Estimates, from a fitted model

# ML-estimated compression modulus [GPa]; ML-estimated average atomic volume [Å³]
S$_{5}$Si$_{0.78}$P$_{0.22}$B$_{2}$ [I4/mcm] = 21.8 21.6
Nb$_{2.91}$Mo$_{0.09}$RhC$_{2}$ = 252 12.93
NiIr = 275 12.57
Eu$_{2}$Cr$_{5}$O$_{18}$ = 43.5 14.76
Cr2CuAg4As2O12 = 82 12.57
IrC [P$\bar{6}$m2] = 344 10.48
BSe (boron monoselenide) = 41.0 16.40
CuFeSe$_{1.97}$S$_{0.03}$ = 52 20.9